Estimated by a model fitted to DFT

1. 4H-SiC, I_Si-O_i pair: ML-HSE06 E_B (neutral) 1.91 eV
2. cubic ZnTe, silicon substituting for zinc beside substitutional indium on the zinc sublattice: ML-HSE06 reaction energy gain for In_Zn(+1) + Si_Zn(-2) → In_Zn–Si_Zn(-1) 0.74 eV
3. HfZrO4 (Pc), Ti on Zr's site next to interstitial Li, an ordered alloy: ML-predicted HSE06 neutral-state association energy 2.09 eV
4. wurtzite AlN, nearest-neighbour pair of La substituting for Al and the Ca-on-Al substitution: surrogate HSE06 defect-pair binding energy for Ca_Al(-1) + La_Al(0) → Ca_Al–La_Al(-1) -0.03 eV
5. α-quartz SiO2, Ge_Si-Cr_i pair: ML-HSE06 reaction energy gain for Ge_Si(-1) + Cr_i(0) → Ge_Si–Cr_i(-1) 1.1 eV
6. rutile TiO2, substitutional Hf on the Ti sublattice paired with La substituting for Ti: ML-predicted HSE06 binding energy (positive if they attract) (Hf_Ti(0) + La_Ti(0) → Hf_Ti–La_Ti(0)) -0.06 eV
7. polar orthorhombic HfO2, Zr-on-Hf substitution and Mo substituting for Hf on neighbouring sites: ML-estimated HSE06 binding energy in the neutral charge state -0.01 eV
8. InGaZnO4 (P2/m), Mg substituting for In adjacent to the Te_O substitutional defect, an ordered alloy: ML-HSE06 charge-neutral pair binding energy 1.5 eV
9. diamond-cubic Ge, nearest-neighbour pair of the Sn_Ge substitutional defect and an extra Cr atom between lattice sites: ML-HSE06 binding energy (Fermi level at the valence band's top) 0.07 eV
10. cubic BN, substitutional Nb on the B site directly beside Y substituting for B: ML-estimated HSE06 binding energy with pair and constituents neutral 0.7 eV
11. rutile GeO2, nearest-neighbour configuration of Ba on the Ge sublattice and substitutional Ga on the Ge site: surrogate HSE06 association energy for Ba_Ge(+2) + Ga_Ge(-1) → Ba_Ge–Ga_Ge(+1) 1.12 eV
12. θ-Al2O3 (C2/m), nearest-neighbor pair of a N_O substitution and gallium at an aluminum site: estimated HSE06 energy gain upon Ga_Al(0) + N_O(-1) → Ga_Al–N_O(-1) 0.17 eV
13. zinc-blende ZnSe, nearest-neighbor pair of Sn substituting for Zn and La on the Zn site: ML-estimated HSE06 charge-conserving binding energy for La_Zn(+1) + Sn_Zn(+2) → La_Zn–Sn_Zn(+3) -0.56 eV
14. wurtzite GaN, Sc_Ga-Ti_Ga complex: ML-predicted HSE06 binding energy for E_F pinned at the conduction band's bottom 0.13 eV
15. rutile SnO2 (P42/mnm), one Nb atom in place of a host Sn atom with the Be_Sn substitutional defect as its nearest neighbour: estimated HSE06 pair binding energy (Be_Sn(-2) + Nb_Sn(+1) → Be_Sn–Nb_Sn(-1)) 1.37 eV
16. 2H-WSe2, single Br atom replacing Se next to F occupying one Se site: surrogate HSE06 fixed-charge binding energy (q = +1) 0.2 eV